Machine-learning estimates, not calculations

surrogate HSE06 gives a nearest-neighbor pair of F replacing an O atom and Be in place of one Hf atom in baddeleyite-type HfO2 a reaction energy gain for Be_Hf(-2) + F_O(+1) → Be_Hf–F_O(-1) of 1.17 eV.